1. V3Ir/4H-SiC (000-1) stack: ML-r2SCAN with HSE06 band edges (remark: this method failed a lab check) n-type SBH 1.40 eV
2. Mo3Si/CdSe (000-1) stack: ML-r2SCAN with HSE06 band edges (remark: this method failed a lab check) n-type SBH 0.19 eV
3. TaC/4H-SiC (000-1) stack: ML-r2SCAN with HSE06 band edges (remark: this method failed a lab check) n-type SBH 0.25 eV
4. Pd2B/Ga2AsSb (001) stack: ML-r2SCAN with HSE06 band edges (remark: this method failed a lab check) n-type SBH 0.16 eV
5. NiBi2/SiGe (110) stack: ML-r2SCAN with HSE06 band edges (remark: this method failed a lab check) n-type SBH 0.75 eV
6. YIr/β-Ga2O3 (-201) stack: ML-r2SCAN with HSE06 band edges (remark: this method failed a lab check) n-type SBH -0.19 eV
7. SrVO3/GaN (0001) stack: ML-r2SCAN with HSE06 band edges (remark: this method failed a lab check) n-type SBH 0.23 eV
8. LaC2/3C-SiC (110) stack: ML-r2SCAN with HSE06 band edges (remark: this method failed a lab check) n-type SBH 0.68 eV
9. TiIr/α-Ga2O3 (0001) stack: ML-r2SCAN with HSE06 band edges (remark: this method failed a lab check) n-type SBH 0.29 eV
10. Y2C on InAlP2(001): ML-r2SCAN with HSE06 band edges (remark: this method failed a lab check) n-type SBH 0.69 eV
11. ScNi/Si (001) stack: ML-r2SCAN with HSE06 band edges (remark: this method failed a lab check) n-type SBH 0.17 eV
12. La3In/GaAs (001) stack: ML-r2SCAN with HSE06 band edges (remark: this method failed a lab check) n-type SBH 0.19 eV
13. TaNi2/AlN (0001) stack: ML-r2SCAN with HSE06 band edges (remark: this method failed a lab check) n-type SBH 2.88 eV
14. YRh on SiGe(001): ML-r2SCAN with HSE06 band edges (remark: this method failed a lab check) n-type SBH 0.41 eV
15. V5Si3/CdZnTe2 (110) stack: ML-r2SCAN with HSE06 band edges (remark: this method failed a lab check) n-type SBH 0.44 eV
16. YGa2 on GaAs(110): ML-r2SCAN with HSE06 band edges (remark: this method failed a lab check) n-type SBH 0.50 eV
17. CoIn3/Si (111) stack, with interfacial Y: ML-r2SCAN with HSE06 band edges (remark: this method failed a lab check) n-type SBH 0.39 eV
18. V2C/F-terminated diamond (111) stack: ML-r2SCAN with HSE06 band edges (remark: this method failed a lab check) n-type SBH 1.23 eV
19. YB12/AlN (000-1) stack: ML-r2SCAN with HSE06 band edges (remark: this method failed a lab check) n-type SBH 1.39 eV
20. PdGe on In2AsP(110): ML-r2SCAN with HSE06 band edges (remark: this method failed a lab check) n-type SBH 0.01 eV
21. Zr3In/O-terminated diamond (001) stack: ML-r2SCAN with HSE06 band edges (remark: this method failed a lab check) n-type SBH 3.20 eV
22. YB12/BeTe (001) stack: ML-r2SCAN with HSE06 band edges (remark: this method failed a lab check) n-type SBH 1.47 eV
23. TiNi2Ga/AlN (10-10) stack: ML-r2SCAN with HSE06 band edges (remark: this method failed a lab check) n-type SBH 2.59 eV
24. CoZn13/SiGe (001) stack: ML-r2SCAN with HSE06 band edges (remark: this method failed a lab check) n-type SBH 0.70 eV
25. Pt5Ga3 on c-BN(110): ML-r2SCAN with HSE06 band edges (remark: this method failed a lab check) n-type SBH 2.72 eV
26. ScAs/O-terminated diamond (111) stack: ML-r2SCAN with HSE06 band edges (remark: this method failed a lab check) n-type SBH 3.95 eV
27. V3Pt/H-terminated diamond (110) stack: ML-r2SCAN with HSE06 band edges (remark: this method failed a lab check) n-type SBH 4.77 eV
28. Nb4N5/GaSb (001) stack: ML-r2SCAN with HSE06 band edges (remark: this method failed a lab check) n-type SBH 0.51 eV
29. NiSb/ZnO (10-10) stack: ML-r2SCAN with HSE06 band edges (remark: this method failed a lab check) n-type SBH 0.13 eV
30. ScGa2/4H-SiC (000-1) stack: ML-r2SCAN with HSE06 band edges (remark: this method failed a lab check) n-type SBH 1.33 eV
31. Ru2P on AlGaN2(10-10): ML-r2SCAN with HSE06 band edges (remark: this method failed a lab check) n-type SBH 1.81 eV
32. CuGa2/GaN (10-10) stack: ML-r2SCAN with HSE06 band edges (remark: this method failed a lab check) n-type SBH 1.00 eV